Machine-learning estimates, not calculations

Crystal & Space group & Case & Theory & Remark & Result \\
\hline
diamond cubic Si & - & Pd_Si-Li_i complex & estimated HSE06 & - & charge-conserving binding energy for Pd_Si(0) + Li_i(+1) → Pd_Si–Li_i(+1) 0.32 eV \\
wurtzite GaN & - & single Be interstitial paired with the Ga vacancy at nearest-neighbour distance & estimated HSE06 & - & binding energy when E_F lies at the conduction band's bottom 5.42 eV \\
hexagonal La2O3 & - & 1NN complex of Hf substituting for La with the As-on-La substitution & ML-predicted HSE06 & shallow levels aren't counted & E_C − ε(-3/-5) 0.24 eV \\
Si2N2O & Cmc21 & Cr_i, q = +3, orthorhombic & ML-predicted r2SCAN & - & activation energy for migration 0.7 eV \\
InGaZnO4 & P2/m & Ag substituting for In paired with substitutional Sn on the Ga sublattice, an ordered alloy & ML-predicted HSE06 & - & neutral complex dissociation energy 2.62 eV \\
In2O3 & Ia-3 & vacancy-mediated strontium diffusion, bixbyite, on In's site, paired with a vacancy of In, charge -4 & ML-estimated HSE06 & - & hopping barrier for long-range diffusion 2.24 eV \\
SiO2 & - & C_O-V_O pair in the +2 charge state, α-quartz & estimated r2SCAN & - & kinetic barrier to long-range diffusion 3.67 eV \\
rhombohedral LaAlO3 & R-3c & Mg_Al-Mn_i complex & ML-HSE06 & - & binding energy with the Fermi level at mid-gap 0.66 eV \\
2H-MoS2 & - & nearest-neighbour pair of one W atom in place of a host Mo atom and Mg substituting for Mo & ML-HSE06 & shallow levels aren't counted & CBM-referenced depth of ε(-1/-2) 0.84 eV \\
BAs & F-43m & migration of interstitial nickel, zinc-blende, charge +1 & ML-estimated r2SCAN & - & migration enthalpy 1.27 eV \\
β-Si3N4 & - & vacant N site immediately neighbouring a single O interstitial & ML-HSE06 & shallow levels aren't counted & thermodynamic -1/-3 level above the valence band 4.81 eV \\
monoclinic HfO2 & - & complex of a single O interstitial and one As atom in place of a host Hf atom at nearest-neighbour separation & ML-estimated HSE06 & - & binding energy associated with As_Hf(+1) + O_i(-2) → As_Hf–O_i(-1) 1.02 eV \\
ZrSiO4 & I41/amd & migration of interstitial Ca, zircon-type, charge +2 & estimated HSE06 & - & hopping barrier for long-range diffusion 0.22 eV \\
germanium & - & substitutional Ga on the Ge site and the Ni interstitial on neighbouring sites & estimated HSE06 & - & energy lowering upon pairing, Ga_Ge(-1) + Ni_i(0) + h⁺ → Ga_Ge–Ni_i(0) 0.39 eV \\
CaF2 & Fm-3m & As in interstitial configuration, q = +3, fluorite-type & ML-predicted r2SCAN & - & hopping barrier for long-range diffusion 1.94 eV \\
zinc-blende InP & F-43m & nearest-neighbour configuration of Mn at a site normally held by In and the Al-on-In substitution & estimated HSE06 & shallow levels aren't counted & thermodynamic 0/-1 level above the valence band 0.5 eV \\
HfZrO4 & Pc & complex of a Sb atom occupying a Zr site and an extra, interstitial Cr atom, an ordered alloy & estimated HSE06 & - & binding energy (positive if they attract) (Sb_Zr(-1) + Cr_i(-1) → Sb_Zr–Cr_i(-2)) 0.45 eV \\
tetragonal ZrO2 & - & Fe on interstitial sites, q = 0 & surrogate HSE06 & - & migration energy 1.59 eV \\
zinc-blende ZnSe & - & Co interstitial with charge 0 & estimated r2SCAN & - & migration barrier 0.39 eV \\
zinc-blende SiGe & - & B_Si-Fe_i pair, an ordered alloy & ML-predicted HSE06 & shallow levels aren't counted & ε(0/-1) above the valence band maximum 0.94 eV \\
α-Al2O3 & - & complex of Zr in place of one Al atom and an extra, interstitial Cu atom & surrogate HSE06 & shallow levels aren't counted & E(-1/-2) − E_VBM 7.75 eV \\
wurtzite AlN & P63mc & complex of an empty N lattice site and Fe at a site normally held by Al at nearest-neighbour separation & ML-predicted HSE06 & shallow levels aren't counted & +2/+1 level relative to the VBM 1.16 eV \\
AlAs & F-43m & interstitial Sn diffusion, zinc-blende, charge +4 & surrogate HSE06 & - & migration barrier 2.18 eV \\
β-Ga2O3 & C2/m & substitutional Be on the Ga sublattice next to an O interstitial & ML-predicted HSE06 & shallow levels aren't counted & energy of the +2/+1 transition above the valence band top 0.53 eV \\
wurtzite ZnO & - & Be at a Zn site next to interstitial N & ML-estimated HSE06 & - & equilibrium binding energy at the valence band's top 0.98 eV \\
C & Fd-3m & vacancy-mediated As diffusion, diamond-cubic, on C's site, paired with a vacancy of C, charge +1 & ML-HSE06 & - & kinetic barrier to long-range diffusion 9 eV \\
rutile TiO2 & - & interstitially diffusing Zr in the +2 charge state & ML-estimated HSE06 & - & migration enthalpy 1.72 eV \\
quartz-type GeO2 & - & nearest-neighbour pair of a single Na interstitial and the S-on-O substitution & surrogate HSE06 & - & binding energy (Fermi level at mid-gap) -1.71 eV \\
SiC & F-43m & Cu on Si moving with a neighbouring V_Si in charge state +1, 3C & ML-predicted HSE06 & - & activation energy for migration 4.73 eV \\
2H-WSe2 & - & Sc-on-W substitution paired with Mo at a site normally held by W at nearest-neighbour distance & ML-predicted HSE06 & shallow levels aren't counted & position of the +1/0 level above the VBM 0.02 eV \\
Cu2O & Pn-3m & Ge substituting for Cu next to a missing O atom & ML-predicted HSE06 & - & binding energy of the +1 complex 0.25 eV \\
CuAu-I ordered InGaAs2 & P-4m2 & C on the As sublattice directly beside Re at a site normally held by Ga, an ordered alloy & ML-estimated HSE06 & shallow levels aren't counted & thermodynamic +1/0 level above the valence band 0.45 eV \\